(101)-oriented orthorhombic Ho6Mg2Cr2Po3S11 surface in #71 by ML-r2SCAN+rVV10 (remark: 4f levels left out) => ionization energy 4.63 eV
amorphous Si20.4Al7.6Hf6.6O65.4 by ML-DFT (r2SCAN) (remark: a learned potential made the glass) => static dielectric constant 6.29